C4H7LiO6 (space group #14) by ML-r²SCAN+rVV10 => estimated energy gap 4.5 eV